crystal, functional, Schottky barrier Φn [eV]
Sb(0001) on KBr(001) (rock salt structure), ML-r2SCAN+rVV10 with HSE06 band edges, 3.1